Machine-learning estimates, not calculations

- beta-Si3N4 (P63/m), Sr on Si's site next to a vacancy of N: ML-estimated DFT-HSE06 binding energy (positive if they attract) (Fermi level at mid-gap) 4.19 eV
- alpha-Al2O3 (R-3c), Ga on Al's site next to Li on Al's site: estimated DFT-HSE06 (remark: shallow levels aren't counted) transition level below conduction band (+2/+1) 7.95 eV
- 4H-carborundum, Ag on the Si site paired with Ge on the Si site: ML-DFT-HSE06 (remark: shallow levels aren't counted) transition level below conduction band (-2/-3) 0.69 eV
- wurtzite AlN (P63mc), As on N's site next to interstitial N: ML-predicted DFT-HSE06 (remark: shallow levels aren't counted) transition level above valence band (+3/+2) 0.95 eV
- ordered crystalline indium gallium zinc oxide, Ba_{i} diffusion, charge state +2: ML-estimated DFT-r2SCAN migration barrier 1.49 eV
- hexagonal boron nitride, Au_{i} diffusion, charge state 0: ML-DFT-r2SCAN migration barrier 0.24 eV
- o-hafnium(IV) oxide (Pca21), Cd on the Hf site paired with Se on the O site: ML-predicted DFT-HSE06 binding energy (positive if they attract) (Cd_Hf(-2) + Se_O(+2) → Cd_Hf–Se_O(0)) 1.71 eV
- alpha-quartz germanium(IV) oxide (P3121), Al on the Ge site paired with Cu at an interstitial site: surrogate DFT-HSE06 (remark: shallow levels aren't counted) transition level above valence band (+2/+1) 0.21 eV
- Ga2O3 (C2/m), Ni migration by the vacancy mechanism, β-phase, on Ga's site, paired with a vacancy of Ga, charge -2: ML-predicted DFT-r2SCAN migration barrier 2.53 eV
- monoclinic ZrO2 (P21/c), Ba on Zr's site next to Si on Zr's site: surrogate DFT-HSE06 (remark: shallow levels aren't counted) transition level above valence band (+1/0) 0.6 eV
- diamond cubic elemental silicon (Fd-3m), P at a substitutional site paired with Co at an interstitial site: ML-estimated DFT-HSE06 binding energy (positive if they attract) (P_Si(+1) + Co_i(0) + e⁻ → P_Si–Co_i(0)) 0.24 eV
- cubic diindium trioxide, Zn on the In site paired with Cu at an interstitial site: ML-estimated DFT-HSE06 binding energy (positive if they attract) (between neutral defects) 2.77 eV